Estimates only: a machine-learned model predicted what each named method would give, and no value below is a calculation or measurement. Some random noise has been added.

Result for a single Sn atom replacing Si in the interfacial region of Ti2In5/Si (100) (remark: an idealized interface), ML-estimated r2SCAN level, segregation energy (negative when the best interface site is more stable than a site inside the semiconductor): about -0.6 eV.
The predicted E_bind for neutral defects (> 0 is attractive) for the Pt–Ba complex (Pt_{Si}–Ba_{Si}) in diamond cubic Si, using ML-estimated HSE06, is 1.4 eV.
For S on Ge's site next to interstitial F in zinc-blende SiGe (F-43m, an ordered alloy), we find the ML-estimated HSE06 binding energy (positive if they attract) (between neutral defects) to be 2.46 eV.
For the interstitial detachment energy (cost of moving the added interstitial far from the cluster, all species neutral) of the defect in diamond cubic silicon made by adding one Al atom in an interstitial position to the vacancy-dopant cluster Sb4V, ML-estimated HSE06 yields about 2.41 eV.
For a system consisting of a single H interstitial sitting between the NbGa3 film and the SiGe (100) surface (remark: an idealized interface), the ML-estimated r2SCAN interface segregation energy (referenced to the dopant inside the semiconductor, negative if the best interface site attracts it) is -1.28 eV.
If ML-estimated HSE06 is used for the As_C-Cu_i associate in cubic diamond (carbon), the resulting pair binding energy for neutral defects (isolated defects minus complex) is 1.2 eV.
The minimum segregation energy (interface minus semiconductor interior, at the most favourable site) for substitutional Sb on the Si site at the interface of SiGe (100) with an overlayer of a-Y2O3 (remark: an idealized interface; a learned potential made the glass), according to ML-estimated r2SCAN, is -0.07 eV.
For the Mo_i–Al_Ge pair in diamond-cubic germanium, the ML-estimated HSE06 Eb for neutral pair from neutral constituents (energy cost of separating the pair) is 1.27 eV.
